Surrogate-model predictions

{"compound": "Fm-3m Rh(110) on P4/mbm YB4(110)", "method": "ML-predicted r2SCAN+rVV10", "work of interfacial separation [J/m²]": 4.7}
{"compound": "film of P6₃/mmc V₂AlC(0001) on Pm3̄m HoTl(100)", "method": "ML-predicted r2SCAN+rVV10", "work of interfacial separation [J/m²]": 3.5}
{"compound": "film of C2/c GdNbO₄(010) on Fm3̄m SnTe(100)", "method": "ML-predicted r2SCAN+rVV10", "work of interfacial separation [J/m²]": 0.3}
{"compound": "Fm-3m SrF2(110) on P63/mmc K3P(10-10)", "method": "ML-predicted r2SCAN+rVV10", "work of interfacial separation [J/m²]": 0.3}
{"compound": "Ir(111) on Zr-ended SrZrO3(010) (orthorhombic perovskite structure)", "method": "ML-predicted r2SCAN+rVV10", "remark": "this method failed a lab check: a work of adhesion's change between two substrates", "work of separation (WoS) [J/m²]": 1.6}
{"compound": "film of Pm3̄m VIr₃(111) on R3̄m Y₂C(0001)", "method": "ML-predicted r2SCAN+rVV10", "work of interfacial separation [J/m²]": 3.9}
{"compound": "Fd-3m Ge(110) on P-3m1 BaMg2Bi2(10-11)", "method": "ML-predicted r2SCAN+rVV10", "work of interfacial separation [J/m²]": 0.8}
{"compound": "film of Pm3̄m Ti₃AlC(100) on Fm3̄m Pd(110)", "method": "ML-predicted r2SCAN+rVV10", "work of interfacial separation [J/m²]": 4.6}
{"compound": "film of P6₃/mcm Ti₅Si₃(101̄0) on R3̄m RbTmO₂(101̄4)", "method": "ML-predicted r2SCAN+rVV10", "remark": "this method failed a lab check: work of separation", "work of interfacial separation [J/m²]": 1.9}
{"compound": "film of Fm3̄m Mg₂Ge(110) on P31c Si₃N₄(101̄0)", "method": "ML-predicted r2SCAN+rVV10", "work of interfacial separation [J/m²]": 1.8}
{"compound": "P63/mmc LiNbO2(0001) on P63/mmc InGaO3(0001)", "method": "ML-predicted r2SCAN+rVV10", "work of interfacial separation [J/m²]": 1.2}
{"compound": "Os(0001)/C-terminated Ti₃AlC(111)", "method": "ML-predicted r2SCAN+rVV10", "remark": "this method has passed no lab check, and failed one on pairs that react", "work of separation (WoS) [J/m²]": 5.8}